- Sr3Sb2Se2S4 (space group R-3m): ML-r2SCAN+rVV10 electron mass (in the ab plane) 0.179 m_e
- RbTa3O6(TeO3)2 (space group P-3m1): ML-DFT-r2SCAN electron mass (in the ab plane) 0.78 m_e
- GaY2N3 (space group P-3m1): ML-DFT-r2SCAN electron mass (in the ab plane) 0.39 m_e
- ordered ZrTe$_{0.5}$S$_{1.5}$ (space group P$\bar{3}$m1, #164): ML-r2SCAN+rVV10 electron mass (in the ab plane) 0.49 m_e
- Fr$_3$MgH$_5$ (space group I4/mcm, #140): ML-DFT-r2SCAN electron mass (in the ab plane) 0.80 m_e
- FrGdO$_2$ (space group P6$_3$/mmc, #194): ML-DFT-r2SCAN electron mass (in the ab plane) 0.50 m_e
- Li4SbNb3O12 (space group R3): ML-DFT-r2SCAN electron mass (in the ab plane) 2.11 m_e
- TlAs$_3$O$_6$(SeO$_3$)$_2$ (space group P6$_3$, #173): ML-DFT-r2SCAN electron mass (in the ab plane) 0.93 m_e
- GaMoBiO$_6$ (space group P4$_2$nm, #102): ML-DFT-r2SCAN electron mass (in the ab plane) 1.99 m_e
- NaGe$_3$PTe$_5$ (space group P3m1, #156): ML-r2SCAN+rVV10 electron mass (in the ab plane) 0.171 m_e
- Cs3MnF5 (space group I4/mcm): ML-r2SCAN+U electron mass (in the ab plane) 0.62 m_e
- RbGeP (space group P6$_3$mc, #186): ML-r2SCAN+rVV10 electron mass (in the ab plane) 0.251 m_e